Machine-learning estimates, not calculations

Compound & Theory & Remark & Interfacial work of separation [J/m²] \\
\hline
film of Mo(110) on Ti-terminated Ti$_{5}$Si$_{3}$(0001) & estimated r2SCAN+rVV10 & this method has passed no lab check, and failed one on pairs that react & 3.76 \\
Cu$_{3}$Al(021) (Pmmn) grown on Ag$_{3}$Sn(100) (Pmmn) & estimated r2SCAN+rVV10 & - & 2.22 \\
GaN(10$\bar{1}$0) (P6$_{3}$mc) grown on AgCd$_{2}$GaS$_{4}$(110) (Pmn2$_{1}$) & estimated r2SCAN+rVV10 & - & 0.89 \\
P63/m AcCl3(10-10) on Fm-3m KF(100) & estimated r2SCAN+rVV10 & - & 0.29 \\
I4/mcm Hf2Si(001) on Fm-3m TiC(100) & estimated r2SCAN+rVV10 & - & 3.53 \\
HfTe$_{3}$(001) (P2$_{1}$/m) grown on SrN$_{6}$(001) (Fddd) & estimated r2SCAN+rVV10 & this method failed a lab check: work of separation & 0.19 \\
AlTi$_{4}$N$_{3}$(0001) (P6$_{3}$/mmc) grown on TbHg(100) (Pm$\bar{3}$m) & estimated r2SCAN+rVV10 & - & 3.4 \\
Pnma TiSi(110) on P4/nmm WO3(001) & estimated r2SCAN+rVV10 & this method failed a lab check: work of separation & 1.6 \\
Zr$_{3}$Te(100) (I$\bar{4}$) grown on LiCl(100) (Fm$\bar{3}$m) & estimated r2SCAN+rVV10 & this method failed a lab check: work of separation & 0.51 \\
NiB(111) (Cmcm) grown on CoAl(110) (Pm$\bar{3}$m) & estimated r2SCAN+rVV10 & - & 4.06 \\
Pm-3m TbHg(111) on Pnnm Ti2Se(010) & estimated r2SCAN+rVV10 & - & 2.73 \\
HoTl(111) (Pm$\bar{3}$m) grown on HfRu(111) (Pm$\bar{3}$m) & estimated r2SCAN+rVV10 & - & 3.49 \\